Values estimated by a neural network for materials that may not exist (not simulated directly).

With ML-HSE06+D3, we obtain for BaBe2As2 [Pnma] an estimated Eg of 0.95 eV.
Calculations on a Li3TlP2(101) slab [P42/nmc, tetragonal] with ML-r²SCAN yield an IP of 3.76 eV.